Calculated results with some random noise added

1. In2O3 [Ia-3], vacancy-mediated B diffusion, bixbyite, on In's site, paired with a vacancy of In, charge -3: approximate r2SCAN migration barrier (in all three dimensions) 2.1 eV
2. hafnon, HfSiO4, interstitial Sn atom with charge +4: approximate HSE06 energy barrier for diffusion (excluding formation) (along [0 0 1]) 1.25 eV
3. InGaZnO4 [P2/m], lanthanum migration by the interstitial mechanism, ordered crystalline, charge +3: approximate r2SCAN (remark: In r2SCAN another form that isn't compact lies up to 0.5 eV below the one that the barrier counts from) migration barrier (along [0 1 0]) 1.64 eV
4. hcp Ru, Ru-site Al with an adjacent Ru vacancy: approximate r2SCAN migration enthalpy (in all three dimensions) 2.04 eV
5. BN, P interstitial, q = -1, hexagonal: approximate HSE06 diffusion barrier (within the (0 0 1) plane) 0.43 eV
6. Al2O3 [C2/m], +3 state of Cl on O moving with a neighbouring V_O, θ-phase: approximate HSE06 migration enthalpy (along [0 1 0]) 2.16 eV
7. WS2, mobile interstitial As carrying total charge +1, bulk 2H, unpaired electrons: 2: approximate HSE06 (remark: r2SCAN's barrier changed by -0.22 eV from the smaller supercell to the larger, so it may not be converged in the cell's size) migration enthalpy (within the (0 0 1) plane) 0.46 eV
8. BAs [F-43m], interstitial Mn [+1], zinc-blende, unpaired electrons: 4: approximate HSE06 diffusion barrier (in all three dimensions) 1.69 eV
9. Si [Fd-3m], Co in interstitial configuration in the 0 charge state, diamond-cubic, unpaired electrons: 1: approximate r2SCAN migration barrier (in all three dimensions) 0.02 eV
10. CoSi2 [Fm-3m], Ru hopping via vacancies, fluorite-type, on Co's site, paired with a vacancy of Co: approximate r2SCAN migration barrier (in all three dimensions) 2.47 eV
11. GaN [P63mc], Ge_Ga with a neighbouring V_Ga in charge state -2, wurtzite: approximate r2SCAN migration barrier (within the (0 0 1) plane) 2.26 eV
12. TiO2 [I41/amd], interstitial potassium diffusion, anatase, charge +1: approximate HSE06 long-range migration barrier (in all three dimensions) 0.63 eV
13. rhombohedral LiTaO3, +3 state of B on interstitial sites: approximate r2SCAN migration barrier (along [1 2 -1]) 1.07 eV
14. Y2O3 [Ia-3], +1 state of interstitially diffusing Al, bixbyite: approximate r2SCAN long-range migration barrier (in all three dimensions) 1.18 eV
15. diamond, N on the C site paired with a C vacancy, q = 0, unpaired electrons: 1: approximate r2SCAN rate-limiting migration barrier (in all three dimensions) 5.2 eV
16. WSe2, Cl on Se moving with a neighbouring V_Se in charge state +1, bulk 2H: approximate r2SCAN migration barrier (within the (0 0 1) plane) 2.85 eV
17. GaSb [F-43m], In migration by the vacancy mechanism, zinc-blende, on Ga's site, paired with a vacancy of Ga, charge -3: approximate HSE06 rate-limiting migration barrier (in all three dimensions) 2.13 eV
18. ZnSe, He_int in the 0 charge state, zinc-blende: approximate r2SCAN migration barrier (in all three dimensions) 0.95 eV
19. Ge [Fd-3m], migration of interstitial F, diamond-cubic, charge -1: approximate r2SCAN migration enthalpy (in all three dimensions) 1.08 eV
20. LaAlO3 [R-3c], As atom at an interstitial site, q = +3, rhombohedral: approximate r2SCAN (remark: At the highest saddle the closed shell isn't the lowest electronic state) hopping barrier for long-range diffusion (in all three dimensions) 1.44 eV
21. CaF2 [Fm-3m], gallium migration by the interstitial mechanism, fluorite-type, charge +1: approximate r2SCAN rate-limiting migration barrier (in all three dimensions) 1.6 eV
22. ZrO2 [P42/nmc], +1 state of Cl_int, tetragonal: approximate r2SCAN (remark: r2SCAN's barrier changed by -1.27 eV from the smaller supercell to the larger, so it may not be converged in the cell's size; With this defect the whole of the smaller supercell can distort from the tetragonal structure, and fall in r2SCAN by 1.2 eV) migration barrier (within the (0 0 1) plane) 0.55 eV
23. ZnS [F-43m], diffusing Au interstitials in charge state +1, zinc-blende: approximate r2SCAN migration enthalpy (in all three dimensions) 0.47 eV
24. ZnO, Mn_i in charge state +2, wurtzite, unpaired electrons: 5: approximate r2SCAN migration barrier (in all three dimensions) 0.79 eV